Values estimated by a neural network for materials that may not exist

rhombohedral Mn4O12ThZr (space group R3, rhombohedral) was studied in ML-r²SCAN, where its ε∞ (r2SCAN) equals 6.58.
triclinic GeO5PtZn (space group P-1, triclinic) was studied in ML-r²SCAN, where its electronic contribution to the dielectric constant equals 5.39.
Within ML-HSE06 on a learned potential's paths, interstitial S (S_i) diffusion in rhombohedral AlBaSSb (space group R3m, rhombohedral) (path: the easiest) is found to have a migration energy barrier of 0.66 eV.
monoclinic Fe2Na2O5Rb2 (space group C2/c, monoclinic) was studied in ML-r2SCAN+U and HSE06, where its electronic contribution to the dielectric constant equals 3.08.
Within ML-r²SCAN, orthorhombic Co4GeSi (space group Pmn2_1, orthorhombic) is found to have a bulk modulus K of 204 GPa.
Within ML-HSE, orthorhombic CoF4Fe (space group Pnc2, orthorhombic) is found to have an electronic contribution to the dielectric constant of 2.40.
the 4H-SiC(000-1)/FeGe interface was studied in ML-r2SCAN with HSE06 band edges (remark: this method failed a lab check), where its Schottky barrier Φn equals 1.40 eV.
Within ML-r2SCAN with HSE06 band edges, the diamond(001)/Ag3In interface (remark: this method failed a lab check) is found to have a Schottky barrier Φn of 4.42 eV.
orthorhombic HfN4W2 (space group Pbcn, orthorhombic) was studied in ML-HSE, where its predicted energy band gap equals 0.84 eV.
Within ML-r2SCAN on a learned potential's paths, N migration by the vacancy mechanism in ZrSc9HN8 (space group I4/m) (path: the easiest) is found to have a migration energy barrier of 3.80 eV.
β-Al0.75Ga1.25O3/β-Al0.75In0.25GaO3 on β-Al0.25Ga1.75O3(001) was studied in an ML model of a dielectric-dependent hybrid + SOC (remark: this method failed a lab check), where its ΔEv (β-Al0.75Ga1.25O3 relative to β-Al0.75In0.25GaO3) equals -0.03 eV.
Hf–Y–O–N glass (27.4 at.% Hf, 7.7 at.% Y, 61.6 at.% O and 3.2 at.% N) was studied in ML-r²SCAN (remark: a learned potential made the glass), where its static relative permittivity equals 19.8.
monoclinic Na2O4RbTa (space group P2_1/m, monoclinic) was studied in ML-HSE, where its predicted energy band gap equals 5.52 eV.
Within ML-r²SCAN, triclinic C4H4B2N20 (space group P-1, triclinic) is found to have a predicted energy band gap of 2.47 eV.
La–Ge–Zr–O glass (13.5 at.% La, 11.4 at.% Ge, 10.7 at.% Zr and 64.4 at.% O) was studied in ML-r2SCAN+rVV10 (remark: a learned potential made the glass), where its elastic modulus equals 91 GPa.
Within ML-r2SCAN+U, the (201) surface plane of orthorhombic CaF6Ni2 (space group Pnma, orthorhombic) is found to have an ionization potential (IP) of 7.16 eV.
R-3m Ba2NF(10-14) on Fm-3m CaO(100) was studied in ML-r2SCAN+rVV10 with HSE06 band edges, where its ΔEv (Ba2NF relative to CaO) equals 2.09 eV.
monoclinic BaMnN4Nd (space group P2_1/m, monoclinic) was studied in ML-r²SCAN, where its static dielectric constant equals 18.4.
Sr2CdO3 (space group P-3m1) was studied in ML-HSE, where its predicted energy band gap equals 3.68 eV.
Within ML-r²SCAN, the (100) surface plane of monoclinic As2P3Sc (space group P2_1/m, monoclinic) is found to have an energy of hydrogen adsorption with the regularized-restored SCAN (r²SCAN) functional of 0.32 eV.
the Cu2ZnGeS4(001)/HfS3(001) interface, fit 2 was studied in ML-r2SCAN+rVV10 (remark: this method failed a lab check), where its work per unit area to separate the interface into two free surfaces equals 0.45 J m-2.
Within ML-r²SCAN, the AlGaN2(10-10)/HfSi interface is found to have an interface energy per unit area of 1.02 J m-2.
Within ML-r²SCAN, rhombohedral KY(SO4)2 (potassium yttrium sulfate) (space group R-3, rhombohedral) is found to have a predicted energy band gap of 6.43 eV.
Within ML-r²SCAN, tetragonal Ba4Ca3Zr (space group P4/mmm, tetragonal) is found to have a plasma frequency ωp of 1.66 eV.
TlGeCl3 (space group Pc) was studied in ML-r2SCAN+rVV10, where its predicted energy band gap equals 3.20 eV.
The (01-11) surface of Ca2MoZr3P6 (space group P3m1) was studied in ML-r²SCAN, where its E_surf equals 1.02 J m-2.
Within ML-HSE06 + SOC, the interface of Sn0.125Ge0.875 with GaSb, strained to Ge (110) (remark: this method failed a lab check) is found to have a ΔEc (GaSb relative to Ge0.875Sn0.125) of 0.19 eV.
Pb vacancy (V_Pb) diffusion in monoclinic Pb6SSe5 (space group C2/m, monoclinic) (ion charge: 2, path: the easiest) was studied in ML-r2SCAN+rVV10 on a learned potential's paths, where its migration energy barrier equals 1.51 eV.
Within ML-r²SCAN, the (101) surface plane of tetragonal AgNiTi4 (space group P4/mmm, tetragonal) is found to have an E_surf of 2.09 J m-2.
Within ML-HSE, Fr6Na3AlIr2F18 (space group Cmcm) is found to have a predicted energy band gap of 4.24 eV.
Within ML-r2SCAN+rVV10, the (100) surface plane of monoclinic CdN6Sb2Zn3 (space group P2_1, monoclinic) is found to have an E_surf of 1.39 J m-2.
Within ML-r²SCAN, amorphous Zr53Ta35Nb12 oxide (remark: a learned potential made the glass) is found to have a static relative permittivity of 21.8.